We used a machine-learned model to estimate what the named method would give for every value below; these are not calculations or measurements. Some random noise has been added.

The predicted binding energy (neutral defects, positive if bound) for interstitial Ag next to interstitial Al in zinc-blende GaP (F-43m), using ML-estimated hybrid DFT (HSE06), is 0.5 eV.
When the iron interstitial at the interface between V$_3$Si and Ge (110) (remark: an idealized interface) is treated with ML-estimated DFT (r2SCAN), the segregation energy (dopant energy at the best interface site minus that inside the semiconductor) is -2.5 eV.
For Co (0001) on Al-terminated LiAlO$_2$ (101) with 1.3e15 zirconium atoms per square centimetre between them (remark: not checked against measurements), we find the ML-estimated DFT (r2SCAN) relaxed work of adhesion to be 2.4 J/m².
The ML-estimated hybrid DFT (HSE06) result for the pairing energy (neutral pair from neutral constituents, energy cost of separating the pair) of a defect pair of B at an interstitial site and a Te-for-O substitution (Bᵢ–Te_O) in rutile SnO₂ is -0.22 eV.
In the ML-estimated hybrid DFT (HSE06) description of Al on Ge's site next to O on Ge's site in diamond-cubic Ge (Fd-3m), the pair binding energy (energy cost of separating the pair) for neutral pair from neutral constituents is 1.1 eV.
Next is AlF$_3$ (01$\bar{1}$2) coated with Sn (100), with an amount of hydrogen equivalent to 1.10 ML at the boundary (remark: this method failed a lab check: a work of adhesion's change between two substrates), where ML-estimated r2SCAN+rVV10 puts the relaxed separation work at 0.2 J/m².
For a system consisting of the Ag (111)/W$_2$C (111) interface with chlorine at an areal density of 12.2 nm^-2 (remark: this method has passed no lab check, and failed one on pairs that react), the ML-estimated r2SCAN+rVV10 relaxed separation energy per unit area is 1.4 J/m².
For the B_i defect placed at the Yb-on-Ge (110) interface (remark: an idealized interface), we find the ML-estimated DFT (r2SCAN) interface segregation energy (lowest-energy interface site minus semiconductor bulk site) to be -3.2 eV.
Here the association energy (energy released on pairing, with all species neutral) for 1L-MoS$_2$ with the In_Mo substitutional defect sitting right next to the ruthenium adatom is given by ML-estimated hybrid DFT (HSE06) as 3.4 eV.
As for a vacancy of Ga next to Y on Ga's site in zinc-blende GaSb (F-43m), the association energy for neutral defects (energy released on pairing) with ML-estimated hybrid DFT (HSE06) comes out at 0.6 eV.
For Ca on Si's site next to Nb on Si's site in diamond cubic Si (Fd-3m), the binding energy (positive if they attract) (between neutral defects) at the ML-estimated hybrid DFT (HSE06) level of theory is 3.55 eV.
The segregation energy (minimum dopant energy over interface sites minus its energy within the semiconductor) that ML-estimated DFT (r2SCAN) assigns to the Lu (hcp)/SiGe (001) interface with the Ru_i defect (remark: an idealized interface) is -1.78 eV.
The ML-estimated hybrid DFT (HSE06) result for the binding energy E_b (positive if bound) for neutral pair from neutral constituents of the Ru-Ru pair (Ruᵢ–Ru(Hf)) in m-hafnium(IV) oxide is 5.01 eV.
